Q: What does ML-HSE06 give for the (001) facet of Y2HfO5 (Pnma, No. 62) (from the bulk band edges)?
A: The ionization energy is 7.39 eV.

Q: What does ML-r²SCAN+U give for YFeF6 (P-1, No. 2) (remark: without LO-TO splitting)?
A: The highest zone-center phonon is 598 cm⁻¹.

Task: estimate the ML model of a dielectric-dependent hybrid + spin-orbit coupling result for PbHf0.75Sn0.25O3/SrSnO3 on SrTiO3(001) (remark: this method failed a lab check).
Answer: hole barrier from the first layer into the second 1.49 eV

Task: estimate the ML-r2SCAN result for CaNiTeO6 (P312, No. 149) (at 300 K).
Answer: isotopically pure lattice thermal conductivity 14.0 W/(m K)

Task: estimate the ML-r²SCAN+U result for Ag2MgHf2O6 (C2/m, No. 12).
Answer: bulk modulus 93 GPa

Task: estimate the ML-r²SCAN with HSE06's shift result for melt-quenched amorphous La0.57Al0.43O1.5 (remark: a learned potential made the glass; this method failed a lab check).
Answer: predicted Tauc gap 5.50 eV

Q: What does ML-r²SCAN+U give for LaTiO3 (Pm-3m, No. 221)?
A: The plasma frequency is 3.23 eV.

Task: estimate the ML-r2SCAN result for Mn at infinite dilution in Co (Pm-3n, No. 223).
Answer: heat of solution from its element 0.08 eV